| Compound | Symmetry | Method | Electron effective mass [m_0] |
|---|---|---|---|
| Ga8O5(BiO4)(BiO3)3 | C2/c | ML-HSE06 with spin-orbit coupling where it matters, over all directions | 0.8 |